Values estimated by a neural network for materials that may not exist (not simulated directly):

- tetragonal VNi3 (112)/cubic CoCr2O4 (111) Schottky contact: ML-r²SCAN+rVV10 with HSE06 band edges (remark: this method failed a lab check) φ_Bn 1.91 eV
- Si1−xGex (x = 0.46875)/Si0.21875Ge0.6875Sn0.09375 interface on Si0.75Ge0.25(001): ML-HSE06 + SOC (remark: this method failed a lab check) conduction-band edge of Si0.21875Ge0.6875Sn0.09375 above that of Si0.53125Ge0.46875 0.06 eV
- delta-gallium(III) oxide, magnesium substitutional on gallium (Mg_Ga): ML-r²SCAN with HSE06 band edges (remark: further charges may be stable) acceptor ionization energy (0/-) 1.13 eV
- HfSnS3 (No. 62), indium substitutional on tin (In_Sn), under the most favorable growth conditions for the defect: ML-r²SCAN+rVV10 with HSE06 band edges (remark: further charges may be stable) E_form (E_F at midgap) 0.83 eV
- V3WFe2 (Cmmm): ML-r²SCAN, from the Fermi surface direction-averaged plasma frequency 4.09 eV
- amorphous 67ZrO2-29.9SiO2-3.1Nb2O5 (mol%): ML-r²SCAN+rVV10 (remark: a learned potential made the glass) ΔE_f -3.38 eV/atom
- RbKO (Pnma), (210) surface: ML-r2SCAN valence band maximum below the vacuum level 2.14 eV
- Y2Mg2ScZnGe3 (No. 63): ML-r2SCAN free-carrier plasma frequency 2.56 eV
- β-Al0.25In0.5Ga1.25O3/β-AlxIn1−xGaO3 (x = 0.75) interface on β-In0.5Ga1.5O3(001): an ML model of a dielectric-dependent hybrid + SOC (remark: this method failed a lab check) valence-band edge of β-Al0.25In0.5Ga1.25O3 above that of β-Al0.75In0.25GaO3 0.12 eV
- Sr6Sc2Al3BrO13 (No. 53), at T = 300 K: ML-r2SCAN κ_L (isotopically pure) 1.92 W/mK
- AuAlSeS (No. 24), (101) facet, from the bulk band edges: ML-r2SCAN valence band maximum below the vacuum level 6.12 eV
- BeSnAs2 (I-42d), Cr on Sn's site: ML-r²SCAN with HSE06 band edges (remark: further charges may be stable) acceptor ionization energy (0/-) 0.56 eV